The (0001) facet of hexagonal KC9 in P6/mmm, no. 191 was studied in ML-r²SCAN, where its work function equals 2.36 eV.
V2MoO8(010)/Ge(110), coincidence cell 2 was studied in ML-r²SCAN+rVV10 (remark: this method failed a lab check), where its work of separation equals 1.57 J/m².
The (10-12) facet of hexagonal HfNbGaC in P6_3mc, no. 186 was studied in ML-r²SCAN, where its work function equals 3.65 eV.
cubic Y4Cr6Pt2O21 in Fd-3m, no. 227 was studied in ML-r²SCAN+U (remark: without LO-TO splitting), where its top optical phonon equals 728 cm⁻¹.